Approximate values: calculated results with some random noise added.

Using approximate HSE06, we find that the (5+/6+) CTL above the VBM for C on O's site next to Fe on Ga's site in β-Ga2O3 (C2/m) (remark: the host may rearrange around C_O–Fe_Ga(+6); C_O–Fe_Ga(+6) may not be converged; the host may rearrange around C_O–Fe_Ga(+5); C_O–Fe_Ga(+5) may not be converged) is 0.97 eV.
We report the approximate r2SCAN with HSE06 band edges φ_Bp for PdCoO₂ deposited on AlN(0001̄) (remark: this method failed its lab check) as 0.72 eV.
The table lists the approximate HSE06 E_b (neutral pair from neutral constituents, > 0 is attractive) for a nearest-neighbor B_Ge–V_Si pair in zinc-blende SiGe (chemically ordered alloy) as about 0.8 eV.
The approximate HSE06 prediction for the E_b (neutral pair from neutral constituents, > 0 is attractive) of a nearest-neighbor F_O–In_Ga pair in monoclinic Ga₂O₃ is about 0.05 eV.
Result for a nearest-neighbor Ti_Al–Y_Al pair in sapphire (Al₂O₃), approximate HSE06 level, (+/2+) CTL above the VBM: about 0.3 eV.
Approximate HSE06 E_b (neutral pair from neutral constituents, > 0 is attractive) for O on P's site next to P on In's site in zinc-blende InP (F-43m): 2.21 eV.
